Estimates for ideal, clean interfaces

Q: What does ML-r2SCAN+rVV10 give for the cubic lanthanum aluminate (110)/cadmium telluride (110) interface?
A: The work per unit area to separate the interface into two free surfaces is 0.5 J/m^2.

Task: estimate the ML-r2SCAN+rVV10 result for the tetrairon nitride (100)/tetragonal zirconia(100) interface (remark: this method failed a lab check: work of separation).
Answer: work per unit area to separate the interface into two free surfaces 2.4 J/m^2

Q: What does ML-r2SCAN+rVV10 give for the Y3Ge5(010)/Ta4N5(100) interface?
A: The work per unit area to separate the interface into two free surfaces is 2.1 J/m^2.

Q: What does ML-r2SCAN+rVV10 give for the tantalum hemicarbide (01-11)/rhodium(110) interface?
A: The work per unit area to separate the interface into two free surfaces is 4.7 J/m^2.

Q: What does ML-r2SCAN+rVV10 give for the aluminum arsenide (110)/calcium hydride (011) interface?
A: The work per unit area to separate the interface into two free surfaces is 1.3 J/m^2.

Q: What does ML-r2SCAN+rVV10 give for R-3m Bi2Te2S(0001) on R-3 ZnPtF6(01-12)?
A: The work per unit area to separate the interface into two free surfaces is 0.3 J/m^2.

Q: What does ML-r2SCAN+rVV10 give for P-3m1 Mg3Sb2(10-11) on Fm-3m Na2S(111)?
A: The work per unit area to separate the interface into two free surfaces is 0.7 J/m^2.

Q: What does ML-r2SCAN+rVV10 give for the titanium monoxide (20-1)/cubic cadmium selenide (110) interface (remark: this method failed a lab check: work of separation)?
A: The work per unit area to separate the interface into two free surfaces is 1.2 J/m^2.